Estimates, from a fitted model

# ML-estimated forbidden gap [electronvolts]; ML-estimated volume per atom [Å³]
I0.95Br0.05Cl 1.96 35
Na2CaSi1.6Ge0.4S6 (Cc) 3.41 23
Fe2B0.98Sm0.02P3O12 3.43 11.5
GeNb2S6 0.95 20
B4H9.6O0.4 7.34 8.9
Bi2Cs2S10Sn3 1.83 28
B2FeLi3O6 2.91 9.5
F8K3 (P21/c) 3.58 16.0